Estimated by a model fitted to DFT

{"formula": "baddeleyite (zirconium(IV) oxide)", "case": "(Ba_Zr–Re_Zr) defect complex", "xc": "ML-predicted HSE06", "binding energy of the complex (Ba_Zr⁰ + Re_Zr⁺³ → (Ba_Zr–Re_Zr)⁺³, energy released on pairing) [eV]": 0.14}
{"formula": "bixbyite diindium trioxide", "sg": "Ia-3", "case": "Ti-for-In substitution next to an interstitial vanadium atom", "xc": "surrogate HSE06", "remark": "shallow levels aren't counted", "(+4/+3) thermodynamic transition level below the conduction band edge [eV]": 0.85}
{"formula": "diamond-cubic carbon", "case": "migration of the Nb_C–V_C pair, q=-2", "xc": "surrogate HSE06", "migration barrier [eV]": 8.5}
{"formula": "monoclinic HfO2", "sg": "P21/c", "case": "S on O's site next to interstitial Co", "xc": "ML-estimated HSE06", "remark": "shallow levels aren't counted", "(+8/+7) thermodynamic transition level above the valence band edge [eV]": 0.49}
{"formula": "zinc-blende gallium monoarsenide", "case": "(Si_As–N_i) defect complex", "xc": "estimated HSE06", "binding energy of the complex (Si_As⁻¹ + N_i⁰ → (Si_As–N_i)⁻¹, energy released on pairing) [eV]": 0.4}
{"formula": "zinc-blende ZnSe", "sg": "F-43m", "case": "Cl on Se's site next to W on Zn's site", "xc": "ML-predicted HSE06", "remark": "shallow levels aren't counted", "(+3/+2) thermodynamic transition level above the valence band edge [eV]": 0.54}
{"formula": "wurtzite GaN", "sg": "P63mc", "case": "In on Ga's site next to a vacancy of N", "xc": "ML-estimated HSE06", "remark": "shallow levels aren't counted", "(+1/0) thermodynamic transition level above the valence band edge [eV]": 2.9}
{"formula": "beta-gallium sesquioxide", "sg": "C2/m", "case": "(C_O–F_i) defect complex", "xc": "ML-predicted HSE06", "remark": "shallow levels aren't counted", "(+3/+1) thermodynamic transition level above the valence band edge [eV]": 2.48}
{"formula": "fluorite calcium difluoride", "case": "(Li_i–Li_i) defect complex", "xc": "ML-predicted HSE06", "binding energy of the complex (neutral pair from neutral constituents, energy released on pairing) [eV]": 1.41}
{"formula": "ZnO", "sg": "P63mc", "case": "P migration by the vacancy mechanism, wurtzite, on O's site, paired with a vacancy of O, charge +1", "xc": "ML-predicted HSE06", "migration barrier [eV]": 1.81}
{"formula": "InGaZnO4 (indium gallium zinc oxide)", "sg": "P2/m", "case": "(In_O–V_Ga) defect complex, alloy in an ordered configuration", "xc": "ML-predicted HSE06", "remark": "shallow levels aren't counted", "(+2/+1) thermodynamic transition level above the valence band edge [eV]": 1.74}
{"formula": "tungstenite (tungsten(IV) sulfide)", "sg": "P63/mmc", "case": "(Ga_W–Nb_W) defect complex", "xc": "ML-HSE06", "binding energy of the complex (Ga_W⁰ + Nb_W⁻¹ + h⁺ → (Ga_W–Nb_W)⁰, energy released on pairing) [eV]": 0.13}
{"formula": "zinc-blende SiGe", "sg": "F-43m", "case": "O on Si's site next to interstitial H, an ordered alloy", "xc": "estimated HSE06", "binding energy of the complex (n-type limit, EF = Ec, energy released on pairing) [eV]": 1.15}
{"formula": "SiC", "sg": "F-43m", "case": "F migration by the vacancy mechanism, 3C, on Si's site, paired with a vacancy of Si, charge +1", "xc": "ML-estimated HSE06", "migration barrier [eV]": 7.45}
{"formula": "tetragonal strontium titanium trioxide", "sg": "I4/mcm", "case": "(Li_Sr–Nb_Ti) defect complex", "xc": "ML-predicted HSE06", "binding energy of the complex (neutral pair from neutral constituents, energy released on pairing) [eV]": 3.06}
{"formula": "zircon (ZrSiO4)", "case": "(B_Zr–Ni_i) defect complex", "xc": "surrogate HSE06", "binding energy of the complex (B_Zr⁰ + Ni_i⁺² → (B_Zr–Ni_i)⁺², energy released on pairing) [eV]": 2.72}
{"formula": "wurtzite AlN", "sg": "P63mc", "case": "Cl on N's site next to a vacancy of Al", "xc": "ML-estimated HSE06", "binding energy of the complex (p-type limit, EF = Ev, energy released on pairing) [eV]": 1.36}
{"formula": "corundum (aluminum(III) oxide)", "case": "(Ge_Al–Sn_Al) defect complex", "xc": "surrogate HSE06", "remark": "shallow levels aren't counted", "(-2/-4) thermodynamic transition level below the conduction band edge [eV]": 0.18}
{"formula": "zinc-blende aluminium arsenide", "case": "interstitial W (W_i) diffusion, q=+1", "xc": "ML-predicted r2SCAN", "migration barrier [eV]": 1.64}
{"formula": "sinoite (disilicon dinitride oxide)", "case": "(Cl_N–V_N) defect complex", "xc": "ML-estimated HSE06", "remark": "shallow levels aren't counted", "(+1/-1) thermodynamic transition level below the conduction band edge [eV]": 2.22}
{"formula": "β-trisilicon tetranitride", "sg": "P63/m", "case": "(Fe_Si–C_i) defect complex", "xc": "ML-HSE06", "binding energy of the complex (Fe_Si⁰ + C_i⁺¹ → (Fe_Si–C_i)⁺¹, energy released on pairing) [eV]": 1.85}
{"formula": "zinc-blende boron monoarsenide", "case": "interstitial Si (Si_i) diffusion, q=+2", "xc": "estimated r2SCAN", "migration barrier [eV]": 1.43}
{"formula": "zinc-blende ZnTe", "case": "interstitial Y (Y_i) diffusion, q=+3", "xc": "ML-estimated HSE06", "migration barrier [eV]": 1.38}
{"formula": "Y2O3", "sg": "Ia-3", "case": "Se migration by the vacancy mechanism, bixbyite, on O's site, paired with a vacancy of O, charge 0", "xc": "ML-estimated r2SCAN", "migration barrier [eV]": 2.98}
{"formula": "ordered Hf0.5Zr0.5O2", "sg": "Pc", "case": "(Al_Zr–Ta_Zr) defect complex, alloy in an ordered configuration", "xc": "ML-estimated HSE06", "binding energy of the complex (Al_Zr⁻¹ + Ta_Zr⁺¹ → (Al_Zr–Ta_Zr)⁰, energy released on pairing) [eV]": 0.33}
{"formula": "W", "sg": "Im-3m", "case": "Re migration by the vacancy mechanism, bcc, on W's site, paired with a vacancy of W", "xc": "surrogate r2SCAN", "migration barrier [eV]": 2}
{"formula": "diamond cubic elemental silicon", "case": "(Ag_Si–Na_i) defect complex", "xc": "estimated HSE06", "remark": "shallow levels aren't counted", "(+1/0) thermodynamic transition level above the valence band edge [eV]": 0.37}
{"formula": "alpha-quartz silicon(IV) oxide", "case": "(V_O–H_i) defect complex", "xc": "surrogate HSE06", "binding energy of the complex (V_O⁰ + H_i⁺¹ → (V_O–H_i)⁺¹, energy released on pairing) [eV]": 0.99}
{"formula": "rutile TiO2", "sg": "P42/mnm", "case": "Hf on Ti's site next to Zn on Ti's site", "xc": "ML-predicted HSE06", "binding energy of the complex (Hf_Ti⁰ + Zn_Ti⁺¹ → (Hf_Ti–Zn_Ti)⁺¹, energy released on pairing) [eV]": 0.08}
{"formula": "HfSiO4 (hafnium(IV) silicate)", "sg": "I41/amd", "case": "interstitial H atom next to an interstitial vanadium atom", "xc": "surrogate HSE06", "remark": "shallow levels aren't counted", "(+4/+3) thermodynamic transition level above the valence band edge [eV]": 2.07}
{"formula": "ceria (CeO2)", "sg": "Fm-3m", "case": "Ta on Ce's site next to Zr on Ce's site", "xc": "ML-estimated HSE06", "binding energy of the complex (neutral pair from neutral constituents, energy released on pairing) [eV]": 0.26}
{"formula": "c-boron nitride", "case": "(Ge_B–W_B) defect complex", "xc": "ML-HSE06", "remark": "shallow levels aren't counted", "(0/-1) thermodynamic transition level below the conduction band edge [eV]": 0.51}